ML-r2SCAN+rVV10 gives ErMg(100)/SiS2(010) a shortest distance across of 2.53 Å. ML-r2SCAN+rVV10 gives tetragonal AgIn3Sb2Se2 [P-4m2, No. 115] a mean phonon frequency of 118 cm-1. ML-r2SCAN+U and HSE06 predicts that hexagonal Ce(GeO3)F [P-62c, No. 190] has a largest thickness coupling k2 of 0.76 %. ML-r2SCAN and r2SCAN+rVV10 predicts that tetragonal MgIn2Te4 (magnesium indium telluride) [I-4, No. 82] has a refractive index of 2.73. ML-r2SCAN gives cubic AgNi5Se8 [F-43m, No. 216] a volume of 18.7 Å³/atom. ML-r2SCAN+rVV10 and r2SCAN gives Cd2TeS [R3m] a largest longitudinal g of 60 mV m/N. ML-HSE06 predicts that a (112) slab of tetragonal Ba3InS4Cl [I4/mcm, No. 140] (from the bulk band edges) has an electron affinity of 1.87 eV. ML-r2SCAN+rVV10 shifted to the HSE06 gap predicts that triclinic Cs4K4Ag2SbCl13 [P-1, No. 2] has a Abbe number of 23.4.